At the ML-r²SCAN with HSE06 band edges level, a tungsten substitutional on tantalum in lutetium tantalate (space group No. 13) (in the growth that favours it most) (remark: further charges may be stable) shows an E_f(q = +1, E_F = E_VBM) of -3.28 eV.
According to ML-r²SCAN+rVV10, against HSE06's band edges, an arsenic substitutional on selenium in bismuth selenide (space group No. 62) has a depth of the deepest CTL from the closest band edge of 0.66 eV.
According to ML-r2SCAN meta-GGA, ScFe6Si (space group No. 123) has a normalized volume derivative of the magnetic moment, (V/M)(dM/dV) of 0.87.
According to ML-r2SCAN meta-GGA, La2Au2Fe3 (space group No. 12) has an ε_2 at 0.5 eV excluding the intraband (Drude) term of 67.
At the ML-r2SCAN meta-GGA level, RbPbP5O9 (space group No. 14) shows a DOS effective mass m*_DOS (holes) of 4.2 m0.
At the ML-r2SCAN meta-GGA level, Ta5VRe2 (space group No. 115) shows a single-crystal elastic constant C13 of 169 GPa.
At the ML-r2SCAN meta-GGA level, Sc3Cr6AuN6 (space group No. 71) shows a width of the hyperbolic region of 0.003 eV.
At the ML-r²SCAN + SOC level, K2LaZnH2F5 (space group C2/c) shows a SOC-corrected r2SCAN band gap of 5.12 eV.
At the ML-r2SCAN meta-GGA level, Mn2IrMg (space group Pmm2) shows a Drude plasma energy (maximum over directions) of 3.78 eV.
At the ML-r2SCAN meta-GGA level, Pd5Pt4Ga4 (space group No. 87) shows a D_calc of 13.7 g/cc.
At the ML-r2SCAN meta-GGA level, CoRe2NiB4 (space group Pmc21) shows a minimum Drude plasma frequency over polarization directions of 2.55 eV.
According to ML-r2SCAN meta-GGA, B3S4 (space group No. 38) has a vibrational free energy at 50 K of 83.2 meV atom⁻¹.
At the ML-r2SCAN meta-GGA level, VAlGe (space group No. 153) shows a magnetization M of 0.000 μB/atom.
At the ML-r2SCAN meta-GGA level, Zr2Ge3 (space group No. 1) shows a B/G ratio of 1.59.
According to ML-r2SCAN meta-GGA, YAg3S3 (space group No. 162) has a r2SCAN band gap before spin-orbit correction of 1.45 eV.
According to ML-r²SCAN + SOC, RbO3 (space group P-421m) has a valence-band spin-splitting coefficient α of 0.0297 eV Å.
According to ML-r²SCAN+rVV10, Cs6CuP4 (space group P6222) has a P(E_F) of -79 %.
According to ML-r²SCAN+U, FeBiAlO4 (space group No. 17) has a maximum local moment m_max of 3.40 Bohr magnetons.
At the ML-r2SCAN meta-GGA level, Sr(PF6)F (space group P-1) shows an integrated IR intensity (strongest peak) of 627 km/mol.
According to ML-r2SCAN meta-GGA, SrCdMo2O8 (space group No. 119) has a maximum longitudinal piezoelectric strain coefficient of 1.9 pC/N.
At the ML-r²SCAN+rVV10 level, C4H14Al2N2S5 (space group P1) shows a spacing of the two lowest CBs of 0.18 eV.
At the ML-r²SCAN shifted to the HSE06 gap level, YCd3GaO6 (space group R3m) shows a birefringence at 589 nm of 0.032.
According to ML-r2SCAN meta-GGA, Y3Ti2Al2GaCo7 (space group No. 187) has an absolute value of the spin polarization at E_F of 0.6 %.
According to ML-r2SCAN meta-GGA, Ca2Sc5Zn5 (space group No. 47) has an ε_2 at 5 eV excluding the intraband (Drude) term of 5.86.
According to ML-r²SCAN+rVV10 with HSE06 band edges, a vacant phosphorus site in BaCaP2 (space group No. 189) (in the growth that favours it most) (remark: further charges may be stable) has an E_f(q = +1, E_F = E_VBM) of 0.43 eV.
At the ML-r²SCAN+rVV10 and r²SCAN level, BaSrAg2Sb2 (space group P-1) shows a Fröhlich coupling constant α for holes of 0.45.
At the ML-r2SCAN meta-GGA level, Ca2NiZn3Pt4 (space group No. 115) shows a L* of 81.7.
At the ML-r2SCAN meta-GGA level, TmY3Se3S3 (space group No. 199) (remark: 4f levels left out) shows an estimated dE_g^dir/d ln V of 2.50 eV.
According to ML-r2SCAN meta-GGA, LuZr6ScC6N2 (space group No. 164) has a speed of longitudinal sound waves of 7.98 km s⁻¹.
At the ML-r2SCAN meta-GGA level, BaGe(AsO4)2 (space group No. 12) shows a vibrational free energy at 1000 K of -208 meV atom⁻¹.
According to ML-r2SCAN meta-GGA, Ca2MgIr4P3 (space group No. 115) has a figure of merit ρ_0λ of 22.1 ×10⁻¹⁶ Ω m².
At the ML-r2SCAN meta-GGA level, NbRu (space group No. 109) shows a speed of sound (transverse waves) of 2.59 km s⁻¹.